formula & space group & theory & result \\
\hline
PmSmErBCl2O5 & P212121 & ML-hybrid DFT (HSE06) & electronic permittivity 3.34 \\
monoclinic sodium manganese zirconium fluoride NaMnZr$_2$F$_{11}$ & C2/m, No. 12 & ML-hybrid DFT (HSE06) & electronic permittivity 2.13 \\
C12H10CuN2O6 & Cc & ML-DFT (r2SCAN) & electronic permittivity by r2SCAN 3.06 \\
monoclinic Na$_2$Pd(SeO$_3$)$_2$ & C2/m, No. 12 & ML-DFT (r2SCAN) & electronic permittivity 3.40 \\
CsAsSe2 & Cc & ML-hybrid DFT (HSE06) & electronic permittivity 4.53 \\
tetragonal Ba$_3$Mg$_3$Si$_6$Te$_6$As$_{16}$ & I$\bar{4}$, No. 82 & ML-hybrid DFT (HSE06) & electronic permittivity 9.6 \\
tetragonal rubidium titanium bromide Rb$_3$TiBr$_7$ & P4/mbm, No. 127 & ML-DFT (r2SCAN) & electronic permittivity 3.59 \\
orthorhombic K$_2$SeO$_4$ & Pnma, No. 62 & ML-hybrid DFT (HSE06) & electronic permittivity 2.33 \\
monoclinic K$_3$Ho(PO$_4$)$_2$ & P2$_1$/m, No. 11 & ML-hybrid DFT (HSE06) & electronic permittivity 2.62 \\
monoclinic VMo$_2$SeS$_3$ & C2/m, No. 12 & ML-DFT (r2SCAN) & electronic permittivity by r2SCAN 15.5 \\
cubic strontium gallium niobium oxide Sr$_2$GaNbO$_6$ & Fm$\bar{3}$m, No. 225 & ML-hybrid DFT (HSE06) & electronic permittivity 4.18 \\
KCdBAs2 & C2 & ML-r²SCAN and HSE06 & electronic permittivity 6.44 \\
monoclinic strontium manganese oxide Sr$_2$MnO$_4$ & P2$_1$/c, No. 14 & ML-r²SCAN+U and HSE06 & electronic permittivity 3.77 \\
monoclinic AgBi$_2$S$_3$Br & P2$_1$/m, No. 11 & ML-hybrid DFT (HSE06) & electronic permittivity 9.6 \\
LuSI & P-1 & ML-hybrid DFT (HSE06) & electronic permittivity 4.58 \\
monoclinic Cu$_2$B$_2$SeS$_3$ & C2, No. 5 & ML-hybrid DFT (HSE06) & electronic permittivity 7.22 \\